Machine-learning estimates, not calculations

beta-gallium sesquioxide, complex formed by Te incorporated on the O sublattice and interstitial O
functional: ML-estimated hybrid DFT (HSE06)
association energy for Te<sub>O</sub><sup>0</sup> + O<sub>i</sub><sup>-2</sup> ⇌ (Te<sub>O</sub>–O<sub>i</sub>)<sup>-2</sup> (positive means attraction): 0.72 eV

wurtzite AlN [P63mc], Mn on Al's site next to Zn on Al's site
functional: ML-estimated hybrid DFT (HSE06)
association energy for Mn<sub>Al</sub><sup>-1</sup> + Zn<sub>Al</sub><sup>-1</sup> ⇌ (Mn<sub>Al</sub>–Zn<sub>Al</sub>)<sup>-2</sup> (positive means attraction): -0.53 eV

aluminium arsenide (AlAs), migration of the Ta interstitial, charge state 0
functional: ML-estimated hybrid DFT (HSE06)
migration barrier: 1.84 eV

SiO2 [P3221], Ga migration by the interstitial mechanism, α-quartz, charge +1
functional: estimated hybrid DFT (HSE06)
migration barrier: 0.37 eV

hexagonal La2O3 [P-3m1], Re on La's site next to Si on O's site
functional: ML-estimated hybrid DFT (HSE06)
association energy for Fermi level at the conduction band minimum (positive means attraction): 0.88 eV

rhombohedral lanthanum aluminium oxide, complex formed by F incorporated on the O sublattice and Ge incorporated on the La sublattice
functional: estimated hybrid DFT (HSE06)
association energy for F<sub>O</sub><sup>+1</sup> + Ge<sub>La</sub><sup>-3</sup> ⇌ (F<sub>O</sub>–Ge<sub>La</sub>)<sup>-2</sup> (positive means attraction): 0.71 eV

cubic boron monoarsenide [F-43m, no. 216], complex formed by Si incorporated on the B sublattice and W incorporated on the B sublattice
functional: surrogate hybrid DFT (HSE06)
association energy for neutral pair from neutral constituents (positive means attraction): 0.29 eV

zircon-type hafnium(IV) silicate, migration of the Mo interstitial, charge state 0
functional: ML-DFT (r2SCAN)
migration barrier: 0.82 eV

zinc-blende ZnS [F-43m], interstitial F next to interstitial Fe
functional: ML-hybrid DFT (HSE06)
remark: shallow levels aren't counted
trap depth E<sub>c</sub> − E<sub>t</sub> (-1/0): 0.72 eV

zinc monoxide (ZnO), complex formed by Br incorporated on the O sublattice and a H interstitial defect
functional: surrogate hybrid DFT (HSE06)
association energy for Br<sub>O</sub><sup>+1</sup> + H<sub>i</sub><sup>+1</sup> ⇌ (Br<sub>O</sub>–H<sub>i</sub>)<sup>+2</sup> (positive means attraction): -0.5 eV

diamond cubic Si [Fd-3m], In on Si's site next to interstitial Mn
functional: surrogate hybrid DFT (HSE06)
remark: shallow levels aren't counted
trap depth E<sub>c</sub> − E<sub>t</sub> (0/+1): 0.3 eV

rutile tin(IV) oxide, migration of the W interstitial, charge state +4
functional: ML-estimated DFT (r2SCAN)
migration barrier: 1.73 eV

magnesium monoxide (MgO), complex formed by F incorporated on the O sublattice and Lu incorporated on the Mg sublattice
functional: ML-hybrid DFT (HSE06)
remark: shallow levels aren't counted
trap depth E<sub>c</sub> − E<sub>t</sub> (0/+1): 0.61 eV

gallium mononitride (GaN), complex formed by Cl incorporated on the N sublattice and Hf incorporated on the Ga sublattice
functional: ML-predicted hybrid DFT (HSE06)
remark: shallow levels aren't counted
trap level E<sub>t</sub> − E<sub>v</sub> (+1/+3): 2.39 eV

zinc-blende InP [F-43m], As on In's site next to Y on In's site
functional: ML-estimated hybrid DFT (HSE06)
remark: shallow levels aren't counted
trap level E<sub>t</sub> − E<sub>v</sub> (0/+1): 0.84 eV

β-trisilicon tetranitride, migration of the C interstitial, charge state 0
functional: estimated DFT (r2SCAN)
migration barrier: 1.13 eV